Rough figures, taken from calculations and perturbed at random.

Here the binding energy (positive if they attract) (between neutral defects) for the carbon–phosphorus complex (CP–PIn) in zinc-blende indium monophosphide (#216) is given by approximate HSE06 as about 1.47 eV.
Using approximate r2SCAN, we find that the activation energy of diffusion for migration of the Pd_{Rh}–V_{Rh} pair in fcc elemental rhodium is 3.75 eV.
According to approximate HSE06, the metastable transition level below conduction band (-3/-4) for the strontium–strontium complex (SrHf–SrHf) in ferroelectric orthorhombic hafnium(IV) oxide equals 4.77 eV.
The approximate r2SCAN data give the segregation energy (from the interior of GaAs) for B in place of Ga or In at the interface of In0.25Ga0.75As on GaAs(001) (0.78×10¹⁴ per cm²) as -0.08 eV.
Entry for Y on Zr's site next to interstitial H in HfZrO4 (Pc, an ordered alloy): approximate r2SCAN metastable transition level above valence band (-1/-2) = 2.2 eV.
The approximate HSE06 functional places the transition level below conduction band (-1/-2) for the aluminum–vacancy pair (AlSi–VSi) in diamond cubic elemental silicon at about 0.5 eV.
